Machine-learning estimates, not calculations

## baddeleyite-type hafnium oxide, Ca-for-Hf substitution paired with the vanadium interstitial
surrogate HSE06 results
complex binding energy for (Ca_Hf-vanadium_i)⁺¹ from Ca_Hf⁻² + vanadium_i⁺³ (positive means attraction): 2.02 eV